Neural-network predictions for materials that may not exist (not calculations).

- Sc2Cr2InSb4Ru (P4/mmm), Cr and In on each other's sites, charge: 0: ML-r²SCAN energy to exchange two nearby atoms 1.0 eV
- SrCuSbTe3 (P21/m): ML-DD-RSH-CAM with spin-orbit coupling predicted band gap 1.0 eV
- cementite-type Cr3C(010)/cubic GaAs(110) stack: ML-r2SCAN+rVV10 (remark: this method failed a lab check) work of separation 3.4 J/m²
- Ag3 Al5 (Cm): ML-r2SCAN, from the Fermi surface mean plasma frequency 7.1 eV
- Al2 B28 Zr1 (P1): ML-r2SCANh (remark: without LO-TO splitting) top optical phonon 1147 cm⁻¹
- a-Si-B-Al-O-N (cation ratio Si:B:Al = 75:15:10, N/(N+O) = 0.36): ML-r2SCAN with HSE06's shift (remark: a learned potential made the glass; this method failed a lab check) predicted Tauc gap 5.4 eV
- As1 Ni2 Sn1 (P-6m2), (11-22) face: an ML model of the study of adsorption in HSE06+D4 (starting from r2SCAN's structures) adsorption energy of H by HSE06+D4 -0.2 eV
- Ba0.5Sr0.5Sn0.25Ti0.75O3/BaxPb1−xSnO3 (x = 0.5) heterojunction, coherently strained to (001)-oriented SrTiO3: an ML model of a dielectric-dependent hybrid+SOC (remark: this method failed a lab check) hole barrier from the first layer into the second -0.2 eV